Learned estimates of DFT results for real and hypothetical materials (not calculations)

With ML-HSE, we obtain for a zinc-on-arsenic antisite (ZnAs) in Na4ZnAs2 (R-3m, no. 166) (remark: further charges may be stable) a (0/+) charge transition level above the VBM of 0.71 eV.
Calculations on SrIn2Bi2 (P-3m1, no. 164) with ML-GGA-PBEsol yield a modulus of elasticity in shear of 16.0 GPa.
Calculations on the interface of NaTaxSb1−xO3 (x = 0.25) with AgNbO3 on a (001) SrTiO3 substrate with an ML model of a dielectric-dependent hybrid with spin–orbit coupling (remark: this method failed a lab check) yield a valence band discontinuity ΔEv (positive if higher in NaTa0.25Sb0.75O3) of -1.57 eV.
With ML-HSE06 with spin–orbit coupling, we obtain for the interface of In0.625Ga0.375As0.75Sb0.25 with In0.5Al0.5As0.875Sb0.125 on a (001) InP0.75Sb0.25 substrate (remark: this method failed a lab check) a valence band discontinuity ΔEv (positive if higher in In0.625Ga0.375As0.75Sb0.25) of 0.29 eV.
With ML-r2SCAN+rVV10 with HSE06 band edges, we obtain for TiN(001) on GaN(11−20) (wurtzite structure) a barrier height ΦBn of 0.78 eV.
With ML-HSE, we obtain for Cu2HgSnTe2Se2 (C2) an estimated band gap of 0.31 eV.
With ML-HSE, we obtain for a (101)-oriented MgW2O4 surface (I41/a, no. 88) (from the bulk band edges) an ionization potential of 3.69 eV.
Calculations on MnZr2N2 (P4/nmm, no. 129) with ML-r²SCAN yield a B0 of 200 GPa.
Calculations on LaCuW2O8 (P-1, no. 2) with ML-r²SCAN yield a B0 of 90 GPa.
With ML-r2SCAN with HSE06 band edges, we obtain for a NiAs contact on c-BN(001) (remark: this method failed a lab check) a barrier height ΦBn of 3.26 eV.
Calculations on a zirconium atom occupying an yttrium lattice site (ZrY) in 4M-yttrium fluoroselenide with ML-HSE (remark: further charges may be stable) yield a (0/+) charge transition level above the VBM of 2.16 eV.
With ML-r²SCAN, we obtain for Fe solute in Pt at 550 K a free energy of grain boundary segregation of 0.08 eV.